Machine-learning estimates, not calculations

* zinc-blende Si₀.₅Ge₀.₅, pair made of substitutional Pd on the Ge site and substitutional Ga on the Si site (Pd(Ge)–Ga(Si)), ordered alloy structure: ML-estimated DFT-HSE06 (remark: shallow levels aren't counted) transition level above valence band (0/-1) 0.45 eV
* alpha-beryllia, pair made of a Co interstitial defect and substitutional Mg on the Be site (Coᵢ–Mg(Be)): surrogate DFT-HSE06 (remark: shallow levels aren't counted) transition level above valence band (0/-1) 7.48 eV
* germanium, Bi–vacancy pair (E center) (V(Ge)–Bi(Ge)): ML-predicted DFT-HSE06 (remark: shallow levels aren't counted) transition level above valence band (-1/-2) 0.42 eV
* gallium(III) phosphide, pair made of substitutional K on the Ga site and substitutional C on the P site (K(Ga)–C(P)): ML-predicted DFT-HSE06 (remark: shallow levels aren't counted) transition level above valence band (+1/0) 0.01 eV
* ZrSiO4 (space group I41/amd), Ni on Si's site next to interstitial Li: ML-estimated DFT-HSE06 (remark: shallow levels aren't counted) transition level above valence band (+2/+1) 0.02 eV
* gallium(III) nitride, pair made of a Mn interstitial defect and substitutional Mg on the Ga site (Mnᵢ–Mg(Ga)): ML-estimated DFT-HSE06 (remark: shallow levels aren't counted) transition level above valence band (0/-1) 2.87 eV
* monoclinic ordered Hf₀.₅Zr₀.₅O₂ (space group Pc), pair made of a Zr-site vacancy and substitutional Al on the Zr site (V(Zr)–Al(Zr)), ordered alloy structure: ML-predicted DFT-HSE06 (remark: shallow levels aren't counted) transition level above valence band (-3/-5) 2.22 eV
* polar orthorhombic hafnium dioxide (space group Pca2₁), pair made of substitutional W on the Hf site and substitutional Si on the Hf site (W(Hf)–Si(Hf)): ML-DFT-HSE06 (remark: shallow levels aren't counted) transition level above valence band (-5/-6) 5.68 eV
* monoclinic IGZO (space group P2/m), pair made of a H interstitial defect and substitutional Nb on the Ga site (Hᵢ–Nb(Ga)), ordered alloy structure: surrogate DFT-HSE06 (remark: shallow levels aren't counted) transition level above valence band (+3/+1) 2.93 eV
* diamond cubic Si (space group Fd-3m), interstitial F next to interstitial Na: ML-predicted DFT-HSE06 (remark: shallow levels aren't counted) transition level above valence band (+2/0) 0.32 eV
* magnesia, pair made of substitutional Ti on the Mg site and substitutional As on the O site (Ti(Mg)–As(O)): ML-DFT-HSE06 (remark: shallow levels aren't counted) transition level above valence band (0/-1) 5.67 eV
* cubic carbon (space group Fd3̄m), pair made of a N interstitial defect and a substitutional As atom (Nᵢ–As(C)): ML-estimated DFT-HSE06 (remark: shallow levels aren't counted) transition level above valence band (+2/+1) 0.45 eV
* CaF2 (space group Fm-3m), interstitial F next to interstitial Li: estimated DFT-HSE06 (remark: shallow levels aren't counted) transition level above valence band (+1/0) 1.3 eV
* sinoite (disilicon dinitride oxide), pair made of a Li interstitial defect and a N-on-O antisite (Liᵢ–N(O)): estimated DFT-HSE06 (remark: shallow levels aren't counted) transition level above valence band (0/-2) 5.93 eV
* fluorite cerium(IV) oxide, pair made of substitutional F on the O site and substitutional B on the Ce site (F(O)–B(Ce)): estimated DFT-HSE06 (remark: shallow levels aren't counted) transition level above valence band (+2/+1) 0.83 eV
* cubic indium sesquioxide, pair made of substitutional N on the O site and substitutional Fe on the In site (N(O)–Fe(In)): estimated DFT-HSE06 (remark: shallow levels aren't counted) transition level above valence band (+3/+2) 1.17 eV